These calculated values have been blurred a little, so none is exact.

For the lithium interstitial defect at the interface formed by GaAs on the (001) face of germanium (1.55×10¹⁴ cm⁻²), we find the approximate HSE06 segregation energy (from the interior of Ge) to be -0.14 eV.
The lowest energy found relative to the nearest pair (charge +2, 5.45 Å apart) that approximate r2SCAN assigns to a Sb<sub>Si</sub>-Sb<sub>Si</sub> pair in Si-I is -0.16 eV.
Within the approximate r2SCAN approximation, the vacancy formation energy for vacancy-assisted diffusion of substitutional indium on tantalum sites in bcc Ta (Im-3m) takes the value 2.91 eV.
According to approximate HSE06, the binding energy (positive if they attract) (between neutral defects) for a P<sub>Si</sub>-Ga<sub>Si</sub> pair in zincblende SiGe (alloy in an ordered configuration) (remark: Ga_Si–P_Si(0) can rearrange into a lower defect; P_Si(+1) can rearrange into a lower defect) equals about 1.2 eV.
The approximate r2SCAN data give the transition level above valence band (+4/+2) for a H<sub>i</sub>-N<sub>O</sub> pair in corundum (Al<sub>2</sub>O<sub>3</sub>) (remark: N_O–H_i(+4) may not be converged; the host may rearrange around N_O–H_i(+4)) as about -0.1 eV.
The segregation energy (from the interior of Si0.5Ge0.5) for the copper interstitial defect at the interface formed by Si<sub>0.5</sub>Ge<sub>0.5</sub> on the (110) face of silicon (0.6×10¹⁴ cm⁻²) (remark: the alloy is an ordered stand-in), according to approximate r2SCAN, is -0.16 eV.
The approximate r2SCAN+rVV10 with HSE06 band edges conduction offset (film less substrate) for a film of ZnO<sub>2</sub>H<sub>2</sub>(010) on HfSe<sub>2</sub>(0001) is 2.9 eV.
Approximate HSE06 | a V<sub>As</sub>-S<sub>As</sub> pair in CuAu-type InGaAs<sub>2</sub> (alloy in an ordered configuration) | binding energy (positive if they attract) (between neutral defects) | 0.26 eV
In approximate r2SCAN, the energy relative to the main interface site (in place of Ge, in the first atomic layer of Ge) associated with Zn_Ge at the GaAs/Ge(110) heterointerface (1.46×10¹⁴ cm⁻²) is about 0.03 eV.
For reference, the approximate PBE0 transition level above valence band (+2/+1) for the V<sub>Al</sub> defect in rhombohedral LaAlO<sub>3</sub> (remark: the host may rearrange around v_Al(+2); the host may rearrange around v_Al(+1); a lower state of v_Al(+2) may be missing) is 0.99 eV.
Within approximate HSE06, the metastable transition level above valence band (0/-1) for a V<sub>O</sub>-Na<sub>Zn</sub> pair in wurtzite ZnO (P6<sub>3</sub>mc) comes to 2.28 eV.
